Estimates, from a fitted model

For each compound: ML-estimated energy gap [electronvolts]; ML-estimated thermal conductivity [W m⁻¹ K⁻¹]
Cs2KSbBr0.48Cl5.52, 3.10 0.349
BaCd0.2Mg0.8SnSe4, 2.09 0.71
HSc(SeO3)2 (Pnma), 5.38 2.02
Bi0.7Sb1.3YO4Br (P4/mmm), 2.13 1.54
CaCr2Se4 (calcium chromium selenide), 1.08 2.34
Co0.5Fe0.5Cl2 (cobalt iron chloride), 3.61 2.29
BiPt0.4Rh0.6O3 (bismuth platinum rhodium oxide), 1.21 2.31
LiCdSe4P, 2.46 1.34